Predictions of a model fitted to DFT for materials that may not exist (not simulated directly):

| compound | space group | functional | remark | estimated Eg [eV] |
|---|---|---|---|---|
| C12H12N2O3S | P-1 | ML-HSE | - | 3.46 |
| I2 In1 S1 | I-42d, no. 122 | ML-HSE06+D3 | - | 2.32 |
| InSe3 (indium selenide) | P1, no. 1 | ML-DD-r2SCANH with spin-orbit coupling | - | 1.68 |
| intermetallic Sc3Ir4Al | I4/mmm, no. 139 | ML-HSE | - | 0.00 |
| LiPaNpO6 | P-31c | ML-HSE | - | 3.67 |
| Ho2 O9 Te3 | P21/c, no. 14 | ML-HSEsol | 4f levels left out | 4.66 |
| La3 O3 Sb1 | C2/m, no. 12 | ML-HSE | - | 1.30 |
| Ca3 H3 K2 Rb1 S3 | C2/c, no. 15 | ML-HSE | - | 4.15 |
| Ba7 Bi1 Cu4 Ir4 O24 | P1, no. 1 | ML-HSE | - | 1.13 |
| Ba4 F1 O11 Sb1 Ta1 Ti2 | I4mm, no. 107 | ML-HSE | - | 0.04 |
| AgHf3S6 (silver hafnium sulfide) | P-31m, no. 162 | ML-HSE | - | 0.00 |
| Rb2MgP2S6 | P-1 | ML-HSE | - | 4.01 |
| BaSn2F6·H2O | P-1, no. 2 | ML-DD-r2SCANH with spin-orbit coupling | - | 6.45 |
| Ag3 Al2 Cu3 K4 Te8 | C222, no. 21 | ML-HSE | - | 1.61 |
| Zr3TeO8 | Pc | ML-HSE | - | 4.04 |
| SrFe4O7 (strontium iron oxide) | P-31c, no. 163 | ML-HSE | - | 3.37 |
| CuNbWO6 (copper niobium tungsten oxide) | P-421m, no. 113 | ML-HSE | - | 1.95 |
| Ca2GdSi2 | Ibam | ML-HSE | - | 0.00 |
| NaNpN2 (sodium neptunium nitride) | C2/m, no. 12 | ML-HSE | - | 2.26 |
| KScS5 (potassium scandium sulfide) | P4/n, no. 85 | ML-HSE | - | 2.29 |
| Ag2BeF4 (silver beryllium fluoride) | I4/mmm, no. 139 | ML-HSE | - | 3.49 |
| HgCr2Se4 (mercury chromium selenide) | C2/m, no. 12 | ML-GW (G0W0 from r2SCAN) | - | 0.89 |
| Ba2 Be1 O12 Ti3 Y2 | P1, no. 1 | ML-HSE | - | 3.79 |
| Ba7 Cu12 F8 O16 Ra1 | Cmmm, no. 65 | ML-HSE | - | 2.22 |
| N2 O14 P4 Sr1 | P-1, no. 2 | ML-HSE | - | 4.41 |
| ScCrCdSe2S2 | P21/m | ML-HSE | - | 1.61 |
| CsScAuSeO6 | Cm | ML-HSE | - | 2.46 |
| K3 Lu1 O9 Si3 | Pmn21, no. 31 | ML-HSE | - | 5.95 |
| Li1 Mo2 Na1 O12 Sb2 | P-1, no. 2 | ML-DD-r2SCANH with spin-orbit coupling | - | 5.00 |
| C17H15NNiO5S | P-1, no. 2 | ML-HSE | - | 3.53 |
| NbV2Se6 (niobium vanadium selenide) | C2/m, no. 12 | ML-HSE | - | 0.00 |
| Mo2N3 (molybdenum nitride) | P-62m, no. 189 | ML-HSE | - | 0.00 |